# Surrogate-model predictions

With an ML model of a dielectric-dependent hybrid with spin–orbit coupling, we obtain for the β-Al$_{0.5}$In$_{0.25}$Ga$_{1.25}$O$_{3}$/β-AlGaO$_{3}$ heterojunction, (010) orientation, at the in-plane lattice constant of β-Al$_{0.75}$Ga$_{1.25}$O$_{3}$ (remark: this method failed a lab check) an electron barrier from the first layer into the second of 0.95 eV.